# A fitted model's guesses for materials that may not exist (not calculations)

Calculations on Mg3Sc4ZnIn2Se13 (space group P-1, no. 2) (for T = 300 K) with ML-r2SCAN meta-GGA yield an isotopically pure lattice thermal conductivity of 2.21 W/(m K).

Calculations on P2N7H12Br (space group P-1, no. 2) with ML-r2SCAN+rVV10 yield a hole mass of 6.2 m_e.

Calculations on Nb2RhAu (space group Pm, no. 6) with ML-r2SCAN meta-GGA yield a phonon-limited resistivity at 300 K of 22.8 μΩ cm.

With ML-r2SCAN meta-GGA, we obtain for a-SiO2/a-HfO2 (oxide layer: 50% Gd + 50% Ga) (remark: a learned potential made the glass; this method failed a lab check; the HfO2 is largely crystalline) a threshold shift of -0.210 V.